Estimated by a model fitted to DFT

Task: estimate the estimated HSE06 result for Zr on Ga's site next to interstitial vanadium (V, which isn't a vacancy) in beta-Ga2O3 in C2/m.
Answer: binding energy (positive if they attract) (Zr_Ga(+1) + vanadium_i(+2) → Zr_Ga–vanadium_i(+3)) -0.8 eV

Q: What does ML-predicted r2SCAN give for platinum migration by the interstitial mechanism in CdTe in F-43m (zinc-blende, charge 0)?
A: The diffusion barrier is 0.65 eV.

Task: estimate the ML-HSE06 result for a N interstitial beside a Pd atom occupying a Si site in 4H-SiC.
Answer: energy released by the reaction Pd_Si(0) + N_i(0) → Pd_Si–N_i(0) 1.52 eV

Task: estimate the ML-r2SCAN result for migration of interstitial chromium in Si in Fd-3m (diamond-cubic, charge 0).
Answer: kinetic barrier to long-range diffusion 0.96 eV

Task: estimate the ML-predicted HSE06 result for As on Al's site next to Mn on Al's site in wurtzite AlN in P63mc (remark: shallow levels aren't counted).
Answer: +1/0 level relative to the VBM 3.57 eV

Q: What does ML-estimated HSE06 give for the Ca_Ga-P_Ga pair in zinc-blende GaAs (remark: shallow levels aren't counted)?
A: The +1/-1 level, VBM-referenced is 1.12 eV.

Task: estimate the ML-HSE06 result for the S_O-Sb_Zr pair in monoclinic ZrO2 (remark: shallow levels aren't counted).
Answer: thermodynamic +7/+5 level above the valence band 0.7 eV

Q: What does estimated HSE06 give for one Y atom in place of a host Hf atom next to S occupying one O site in monoclinic HfO2?
A: The binding energy for S_O(+4) + Y_Hf(-1) → S_O–Y_Hf(+3) is 1.22 eV.